an ML model of an optimally tuned hybrid with spin-orbit coupling gives Zn3P2 [P42/nmc] a predicted bandgap energy of 1.2 eV.

ML-HSE06 gives K2NiC4 [C2/m] a predicted bandgap energy of 2.6 eV.

ML-DD-RSH-CAM with spin-orbit coupling predicts that CuMg2GaSe4 [I-4] has a predicted bandgap energy of 2.9 eV.

ML-HSE06 predicts that trigonal Ga2O7Pb4 [P-3] has a predicted bandgap energy of 3.2 eV.

ML-HSE06 predicts that rhombohedral N4NbScTi2 [R-3m] has a predicted bandgap energy of 0.0 eV.

ML-HSE06 gives monoclinic ordered Cs0.5Rb0.5Ba0.25Sr0.75As [C2/c] a predicted bandgap energy of 1.3 eV.

ML-HSE06 predicts that triclinic Gd4O12Zr3 [P1] has a predicted bandgap energy of 5.7 eV.

ML-HSE06 gives GeSe3 [Pmn21] a predicted bandgap energy of 1.6 eV.